| Formula | Method | Remark | Mean nearest-neighbour bond distance [Å] |
|---|---|---|---|
| a-Fe58Ti26Sc4B12 | ML-r2SCAN meta-GGA | a learned potential made the glass | 2.62 |